formula & symmetry & case & functional & result \\
\hline
Nb$_3$P$_2$C & P4$_1$32, cubic & - & ML-r2SCAN meta-GGA & imaginary part of the interband dielectric function at 1.25 eV 39.2 \\
ordered Rb$_{0.5}$Li$_{0.5}$Br & Cmcm, orthorhombic & - & ML-r²SCAN + spin-orbit coupling & conduction-band spin splitting 0.0 meV \\
radium molybdenum fluoride RaMo$_2$F$_8$ & Immm, orthorhombic & - & ML-r²SCAN+U shifted to the HSE06 gap & birefringence Δn at 589 nm 0.055 \\
Ag-Au compound Ag$_5$Au & Amm2, orthorhombic & - & ML-r2SCAN meta-GGA & volume-normalized absorption cross section of a small nanosphere in water (700–1350 nm) 0.702 μm²/μm³ \\
BCu3Al & Cmcm & - & ML-r2SCAN meta-GGA & bulk modulus B 157 GPa \\
P6/mmm TiB$_2$(0001)/Pbcn W$_2$C(111) interface, lattice match 4 & - & - & ML-r²SCAN+rVV10 & contact potential difference V$_{CPD}$ 1.13 eV \\
potassium strontium protactinium phosphide K$_2$Sr$_6$Pa$_3$P$_{15}$ & C2/m, monoclinic & calculated at 300 K & ML-r²SCAN+rVV10 & median heat-carrier MFP 40 nm \\
lanthanum molybdenum oxide La$_2$MoO$_6$ & P$\bar{3}$, trigonal & - & ML-r²SCAN+U shifted to the HSE06 gap & index of refraction for c-polarized light (589 nm) 2.26 \\
TiP$_4$C$_2$S$_4$O$_4$F$_8$ & P2$_1$/c, monoclinic & - & ML-r²SCAN+rVV10 & atomisation energy per atom 4.77 eV/atom \\
HfUNi4P4 & Cm & - & ML-r2SCAN meta-GGA & wavelength at the reflectance minimum 526 nm \\
gold sulfide Au$_7$S$_4$ & Pnma, orthorhombic & - & ML-HSE06 hybrid DFT & density ρ 10.5 g/cm3 \\
Mg-Sc-Ga compound Mg$_2$Sc$_3$Ga$_4$ & P$\bar{1}$, triclinic & - & ML-r2SCAN meta-GGA & single-crystal elastic constant C66 53.7 GPa \\